{"compound": "Ag2In2SeS3", "space_group": "C2", "method": "ML-r²SCAN+rVV10 and r²SCAN", "h⁺ polaron binding energy [meV]": 20.8}
{"compound": "Li2CdSiSe4", "space_group": "P21", "method": "ML-r²SCAN+rVV10 and r²SCAN", "h⁺ polaron binding energy [meV]": 51}
{"compound": "La3AgGeS7", "space_group": "P63", "method": "ML-r²SCAN", "h⁺ polaron binding energy [meV]": 65}
{"compound": "GaS2", "space_group": "C2/m", "method": "ML-r²SCAN+rVV10 and r²SCAN", "h⁺ polaron binding energy [meV]": 47}
{"compound": "CdInGaTeS3", "space_group": "P1", "method": "ML-r²SCAN+rVV10 and r²SCAN", "h⁺ polaron binding energy [meV]": 35}
{"compound": "Sr2MgAlN3", "space_group": "P21", "method": "ML-r²SCAN", "h⁺ polaron binding energy [meV]": 176}
{"compound": "Nb2V3Sb5S25", "space_group": "R-3m", "method": "ML-r²SCAN", "h⁺ polaron binding energy [meV]": 31}
{"compound": "Zn2TeSe", "space_group": "P3m1", "method": "ML-r²SCAN+rVV10 and r²SCAN", "h⁺ polaron binding energy [meV]": 20.2}
{"compound": "barium calcium magnesium selenide (BaCa2MgSe4)", "space_group": "P-1", "method": "ML-r²SCAN", "h⁺ polaron binding energy [meV]": 67}
{"compound": "lithium mercury iodide (LiHgI3)", "space_group": "I-4", "method": "ML-r²SCAN+rVV10 and r²SCAN", "h⁺ polaron binding energy [meV]": 56}
{"compound": "Y4N2S3", "space_group": "C2/m", "method": "ML-r²SCAN+rVV10 and r²SCAN", "h⁺ polaron binding energy [meV]": 88}
{"compound": "cadmium nickel oxide (Cd3NiO4)", "space_group": "Cmmm", "method": "ML-r²SCAN", "h⁺ polaron binding energy [meV]": 124}
{"compound": "Zn2Cu4Ge4S13", "space_group": "P-421m", "method": "ML-r²SCAN+rVV10 and r²SCAN", "h⁺ polaron binding energy [meV]": 25.0}
{"compound": "NaZrTe2Se2", "space_group": "P-1", "method": "ML-r²SCAN", "h⁺ polaron binding energy [meV]": 23.4}
{"compound": "cesium gallium selenide (Cs2Ga2Se7)", "space_group": "C2/c", "method": "ML-r²SCAN", "h⁺ polaron binding energy [meV]": 52}
{"compound": "SrCaZnSb2", "space_group": "Cmc21", "method": "ML-r²SCAN+rVV10 and r²SCAN", "h⁺ polaron binding energy [meV]": 11.7}
{"compound": "CsDySe2", "space_group": "R-3m", "method": "ML-r²SCAN+rVV10 and r²SCAN", "h⁺ polaron binding energy [meV]": 51}
{"compound": "copper tin phosphide (Cu4SnP10)", "space_group": "R3m", "method": "ML-r²SCAN", "h⁺ polaron binding energy [meV]": 2.59}
{"compound": "Al2Te5", "space_group": "C2/m", "method": "ML-r²SCAN+rVV10 and r²SCAN", "h⁺ polaron binding energy [meV]": 20.2}
{"compound": "AgSb", "space_group": "P21/c", "method": "ML-r²SCAN", "h⁺ polaron binding energy [meV]": 3.6}
{"compound": "barium lithium arsenide (Ba10LiAs7)", "space_group": "P3m1", "method": "ML-r²SCAN", "h⁺ polaron binding energy [meV]": 32}
{"compound": "H32C33N10O5", "space_group": "P-1", "method": "ML-r²SCAN", "h⁺ polaron binding energy [meV]": 162}
{"compound": "KSb", "space_group": "P21/c", "method": "ML-r²SCAN", "h⁺ polaron binding energy [meV]": 23.3}
{"compound": "wurtz-stannite Ag2CdSiS4", "method": "ML-r²SCAN", "h⁺ polaron binding energy [meV]": 42}
{"compound": "YBiO2Se", "space_group": "P21/m", "method": "ML-r²SCAN", "h⁺ polaron binding energy [meV]": 90}
{"compound": "In6Ag2Bi2Te6S7", "space_group": "P21", "method": "ML-r²SCAN+rVV10 and r²SCAN", "h⁺ polaron binding energy [meV]": 33}
{"compound": "Al7Zn7Sb7Te14Se15S2", "space_group": "P1", "method": "ML-r²SCAN+rVV10 and r²SCAN", "h⁺ polaron binding energy [meV]": 26.2}
{"compound": "AgScGeS4", "space_group": "I-4", "method": "ML-r²SCAN", "h⁺ polaron binding energy [meV]": 67}
{"compound": "gallane", "space_group": "R-3c", "method": "ML-r²SCAN", "h⁺ polaron binding energy [meV]": 146}
{"compound": "Y3O4I", "space_group": "P-4m2", "method": "ML-r²SCAN", "h⁺ polaron binding energy [meV]": 184}
{"compound": "thallium indium tin telluride (TlIn7Sn4Te16)", "space_group": "P21/c", "method": "ML-r²SCAN+rVV10 and r²SCAN", "h⁺ polaron binding energy [meV]": 15.0}
{"compound": "KSi8As3", "space_group": "P21/m", "method": "ML-r²SCAN", "h⁺ polaron binding energy [meV]": 7.9}